Estimates for ideal, clean interfaces

When Nb3Si(100) (P4_2/n) on top of SrO(100) (Fm-3m) is calculated with ML-estimated r2SCAN+rVV10 (remark: this method failed a lab check: work of separation), the separation work is 1.7 J/m^2.
We ran ML-estimated r2SCAN+rVV10 on Zr3Te(101) (I-4) on top of WS2(0001) (P6_3/mmc) (remark: this method failed a lab check: work of separation) and found that its separation work is 1 J/m^2.
We ran ML-estimated r2SCAN+rVV10 on K(110) on ZnGa2O4(001) (spinel structure) (remark: this method failed a lab check: a work of adhesion's change between two substrates) and found that its ideal work of separation (W_sep) is 1.1 J/m^2.
We ran ML-estimated r2SCAN+rVV10 on TaGe2(0001) (P6_222) on top of Zr3Al3C5(0001) (P6_3/mmc) and found that its separation work is 2.7 J/m^2.
When YSi2(10-10) (P6/mmm) on top of LaCd(111) (Pm-3m) is calculated with ML-estimated r2SCAN+rVV10, the separation work is 1.9 J/m^2.
When ZrRu(110) (Pm-3m) on top of AgAlTe2(103) (I-42d) is calculated with ML-estimated r2SCAN+rVV10 (remark: this method failed a lab check: work of separation), the separation work is 2.2 J/m^2.
We ran ML-estimated r2SCAN+rVV10 on Sn(100) on ZnF2(100) (rutile structure) (remark: this method has passed no lab check, and failed one on pairs that react) and found that its ideal work of separation (W_sep) is 0.3 J/m^2.
We ran ML-estimated r2SCAN+rVV10 on Cs2HgO2(001) (I4/mmm) on top of LuVO4(110) (I4_1/amd) and found that its separation work is 0.4 J/m^2.
When TaNi2(001) (I4/mmm) on top of TiAl3(001) (I4/mmm) is calculated with ML-estimated r2SCAN+rVV10, the separation work is 4.2 J/m^2.
We ran ML-estimated r2SCAN+rVV10 on I41md TaP(103) on Cmcm BaPd(010) and found that its separation work is 1.4 J/m^2.
When Fdd2 Sr3As4(110) on Cmme Pb2OClF(010) is calculated with ML-estimated r2SCAN+rVV10, the separation work is 0.8 J/m^2.
When LiGa(111) (Fd-3m) on top of Sb2Te2Se(0001) (R-3m) is calculated with ML-estimated r2SCAN+rVV10 (remark: this method failed a lab check: work of separation), the separation work is 0.5 J/m^2.
When ZrSiS(001) (P4/nmm) on top of Cs2S3(010) (Cmc2_1) is calculated with ML-estimated r2SCAN+rVV10 (remark: this method failed a lab check: work of separation), the separation work is 0.3 J/m^2.
When SrRuO3(010) (Pnma) on top of Ge(100) (Fd-3m) is calculated with ML-estimated r2SCAN+rVV10 (remark: this method failed a lab check: work of separation), the separation work is 2.2 J/m^2.
We ran ML-estimated r2SCAN+rVV10 on Pm-3n Nb3Sn(100) on P-3m1 Ag2BaS2(0001) (remark: this method failed a lab check: work of separation) and found that its separation work is 2.1 J/m^2.
We ran ML-estimated r2SCAN+rVV10 on Im-3m V(110) on P-3m1 Ni2In3(10-10) and found that its separation work is 3.6 J/m^2.